Estimates for ideal, clean interfaces

Sb(0001) [R-3m] on an OsSb2(010) [Pnnm] substrate by estimated r2SCAN+rVV10 (remark: this method failed a lab check: work of separation) -> work of separation per unit area 0.5 J/m2
LaCuO3(01-12) [R-3c] on a HfGe2(010) [Cmcm] substrate by estimated r2SCAN+rVV10 -> work of separation per unit area 7 J/m2
NiSb2(010) [Pnnm] on a ScS(100) [Fm-3m] substrate by estimated r2SCAN+rVV10 -> work of separation per unit area 1 J/m2
Ti6Ge5(010) [Ibam] on a Re(10-11) [P63/mmc] substrate by estimated r2SCAN+rVV10 -> work of separation per unit area 4.6 J/m2
Ti5Si4(001) [P41212] on a Ca4Sb2O(001) [I4/mmm] substrate by estimated r2SCAN+rVV10 (remark: this method failed a lab check: work of separation) -> work of separation per unit area 1.6 J/m2
I4/mmm ZrAl3(001) on Fdd2 PtF4(010) by estimated r2SCAN+rVV10 (remark: this method failed a lab check: work of separation) -> work of separation per unit area 4.2 J/m2
P-3m1 ZrTe2(0001) on Pnnm Pd2B(110) by estimated r2SCAN+rVV10 -> work of separation per unit area 1.1 J/m2
Nb3Al2C(100) [P4132] on a Nb3Se4(10-10) [P63/m] substrate by estimated r2SCAN+rVV10 -> work of separation per unit area 2.2 J/m2
Ta2C(0001) [P-3m1] on a Ba2PCl(0001) [R-3m] substrate by estimated r2SCAN+rVV10 (remark: this method failed a lab check: work of separation) -> work of separation per unit area 0.9 J/m2
Bi2TeO6(110) [Cmce] on an AgInS2(110) [I-42d] substrate by estimated r2SCAN+rVV10 -> work of separation per unit area 1 J/m2
PrCd(111) [Pm-3m] on a CaF2(110) [Fm-3m] substrate by estimated r2SCAN+rVV10 (remark: this method failed a lab check: work of separation) -> work of separation per unit area 0.8 J/m2
Ti3Al(10-10) [P63/mmc] on an InTe(110) [Fm-3m] substrate by estimated r2SCAN+rVV10 -> work of separation per unit area 2.3 J/m2
P63/mmc Cd(0001) on Fm-3m Ni(100) by estimated r2SCAN+rVV10 -> work of separation per unit area 2.8 J/m2
HoTl(100) [Pm-3m] on a Sr(10-10) [P63/mmc] substrate by estimated r2SCAN+rVV10 -> work of separation per unit area 1.7 J/m2
Fm-3m Co2MnGe(100) on P4/mmm NbIr(101) by estimated r2SCAN+rVV10 -> work of separation per unit area 4.7 J/m2
NiAl(111) [Pm-3m] on a Ti5Se4(110) [I4/m] substrate by estimated r2SCAN+rVV10 -> work of separation per unit area 1.8 J/m2
Ir(111) [Fm-3m] on an YNiBi(110) [F-43m] substrate by estimated r2SCAN+rVV10 (remark: this method failed a lab check: work of separation) -> work of separation per unit area 3.2 J/m2
R-3c Zr3O(10-11) on Pm-3m ScRh3(100) by estimated r2SCAN+rVV10 -> work of separation per unit area 4.9 J/m2
Co(111) [Fm-3m] on a CaI2(0001) [P-3m1] substrate by estimated r2SCAN+rVV10 (remark: this method failed a lab check: work of separation) -> work of separation per unit area 0.3 J/m2
Ir4Si5(001) [P21/m] on a PdHg(110) [P4/mmm] substrate by estimated r2SCAN+rVV10 -> work of separation per unit area 2.4 J/m2
Rh(100) [Fm-3m] on an ErSb(100) [Fm-3m] substrate by estimated r2SCAN+rVV10 -> work of separation per unit area 3.2 J/m2
Ru(0001) [P63/mmc] on a Cu2SnTe3(101) [Imm2] substrate by estimated r2SCAN+rVV10 -> work of separation per unit area 2.5 J/m2
TiGe2(010) [Fddd] on a La(0001) [P63/mmc] substrate by estimated r2SCAN+rVV10 -> work of separation per unit area 2.3 J/m2
Pt2Si(112) [I4/mmm] on an In(110) [I4/mmm] substrate by estimated r2SCAN+rVV10 -> work of separation per unit area 2.3 J/m2
Ce(111) on O-ended PtCoO2(0001) (delafossite structure) by estimated r2SCAN+rVV10 (remark: this method has passed no lab check, and failed one on pairs that react) -> interface separation energy 5 J/m2
Pm-3m SrMg(111) on P4/mbm Nb3B2(100) by estimated r2SCAN+rVV10 -> work of separation per unit area 2.5 J/m2
FeNi3(111) [Pm-3m] on an As(0001) [R-3m] substrate by estimated r2SCAN+rVV10 -> work of separation per unit area 1.9 J/m2
Cd(0001) [P63/mmc] on an YSi2(11-20) [P6/mmm] substrate by estimated r2SCAN+rVV10 -> work of separation per unit area 1 J/m2
Cmce CoGe2(110) on I-4 InPS4(100) by estimated r2SCAN+rVV10 (remark: this method failed a lab check: work of separation) -> work of separation per unit area 1.1 J/m2
MgB2(0001) [P6/mmm] on a SrZnF4(101) [I41/a] substrate by estimated r2SCAN+rVV10 (remark: this method failed a lab check: work of separation) -> work of separation per unit area 1.8 J/m2
YGe(010) [Cmcm] on a ScRh3(100) [Pm-3m] substrate by estimated r2SCAN+rVV10 -> work of separation per unit area 3.9 J/m2
SiTe2(01-11) [P-3m1] on a Pb(111) [Fm-3m] substrate by estimated r2SCAN+rVV10 -> work of separation per unit area 0.5 J/m2